Estimates, from a fitted model

# ML-estimated energy gap [electron volts]; ML-estimated characteristic Debye temperature [K]; ML-estimated melting point [K]
InBi$_{0.1}$Sb$_{1.9}$Te$_{4}$ | 0.40 164 812
CeMg$_{5}$S$_{4}$Se$_{4}$Yb | 2.48 287 1691
Ba$_{5}$Ga$_{4}$Te$_{4}$S$_{7}$ | 2.18 198 1315
BaZr$_{2}$(NO$_{5}$)$_{2}$ | 3.89 353 1315
cubic LiBiSe$_{2}$ (Fm$\bar{3}$m, No. 225) | 0.23 204 1139
GdSbH$_{5}$TbO$_{7}$ | 4.40 356 1031
Al0.19In0.81N | 1.59 434 1766
BaEuTe$_{2}$ | 2.10 170 1763